Estimates, from a fitted model

Columns: ML-estimated formation enthalpy [eV/atom]; ML-estimated mean atomic volume [Å³]; ML-estimated room-temperature thermal conductivity [W/m·K]; ML-estimated highest phonon frequency [cm⁻¹]; ML-estimated shear modulus [GPa]
Al2 Br2 Ge1 O10: -1.3 14.3 2.35 940 25
S5 Sb2: -0.21 25 1.70 430 13
Ce1 S14 V5: -1.0 19.4 2.04 500 24
Cu2Sn0.98Ge0.02: -0.04 15.4 72 220 40
Ag2 Ge1 O3: -1.0 14.3 1.15 790 18
Cs4 In9: -0.26 38 1.11 160 11
Bi1 Co2 Cu1: 0.12 14.7 16.3 240 48
Al1 Rh1 Se3: -0.75 19.9 3.07 370 35
Ce1 Ir1: -0.8 22 12.7 150 28
Cu1 Li6 O7 S1: -2.1 9.3 2.86 1100 41
Hf2 Ru5: -0.39 15.4 15.3 250 90
F3 P1 S1: -2.1 18.5 1.71 1000 4.8
Ca3 P2: -1.3 27 3.87 300 26
Cs1 Li1 O1 (#62): -1.6 20 1.25 580 12
Ga1 Sn13: -0.04 27 26.8 150 17
Mn1 O2 Rb1: -2.0 15.2 2.74 680 36
Bi2 O6 Se1: -1.1 14.0 1.50 860 40
Au1 Tm3: -0.53 26 3.89 150 20
B1 Br4 K1: -1.2 31 0.71 640 4.6
Li1 Sn3: -0.22 24 45.6 210 15
Cr1.57Ga0.43O3: -2.4 9.8 7.3 710 110
Al1 Zn2: -0.07 15.5 78 270 36
CoTaO4: -2.3 10.9 5.3 880 100
Ag3 Bi1 S4: -0.17 22 0.381 330 12
Cl4 Hg1 Ni1: -0.9 24 0.89 380 9
In2Ir: -0.27 20 26.4 190 50
Er1 Zn2: -0.44 19.7 22.4 190 42
Au4 S17: 0.04 24 2.77 480 9
H1 I2 Rb1: -1.0 37 0.73 1200 4.8
Br11 Pr1 Zr2: -1.8 33 0.54 270 7.8
H8 O7 Sr3: -1.9 11.0 4.86 4100 20
Ga0.9021Al0.0279O: -2.1 14.0 10.2 710 46